Formula	Space group	Functional	Result
Ca2AuTe	Cmcm	ML-r2SCAN+rVV10	states at Fermi level with spin-orbit coupling 0.369 per eV per atom
ScFSi	I422	ML-r2SCAN meta-GGA	vibrational free energy (600 K) -84 meV/atom
Rb2YAcS4	I4/mmm	ML-r2SCAN+rVV10	estimated least direct gap with spin-orbit coupling 2.68 eV
Ti2PdN	P-31m	ML-r2SCAN meta-GGA	states at Fermi level 0.66 per eV per atom
SrCaPtSi3	Fmmm	ML-r2SCAN meta-GGA	elastic constant (C11) 183 GPa
IrPd2Pt	P3m1	ML-r2SCAN meta-GGA	universal anisotropy index 0.69
LaGeAlO5	P3_1	ML-HSE06 hybrid DFT	reflectance below the gap 0.085
Rb3MnRh2Sn5O16	P-1	ML-r2SCAN meta-GGA	distance to the next conduction band of its spin 0.27 eV
Cs3OAt	P6_3/mmc	ML-r2SCAN+rVV10	hole mass (along c) 7.4 m_e
Lu4SnTe4	C2/m	ML-r2SCAN+rVV10	interband ε2 (1.5 eV) 8.7
BaCuGaGe2	I-4m2	ML-r2SCAN meta-GGA	interband ε2 (3 eV) 16.5
Zr2CuGa3	Cm	ML-r2SCAN meta-GGA	elastic constant (C12) 93 GPa
SrV3P2	C2/m	ML-r2SCAN meta-GGA	longitudinal sound speed 5.67 km/s
Ca2Cu2HfS5	C2/m	ML-r2SCAN meta-GGA	Debye temperature 328 K
CuCr3O8	C2/m	ML-r2SCAN+U	hydrostatic bulk modulus 57 GPa
Ni4Zn3Ga2	C2/m	ML-r2SCAN meta-GGA	reflectance (633 nm) 56.9 %